# Approximate values from a learned model for possibly hypothetical materials

1. C16H12BrIrCl2O3S (space group P-1): ML-r2SCAN+rVV10 shifted to the HSE06 gap onset of direct absorption at 1 per μm 3.44 eV
2. trigonal LiAgPtF6 (space group P-31c): ML-r2SCAN shifted to the HSE06 gap onset of direct absorption at 1 per μm 3.65 eV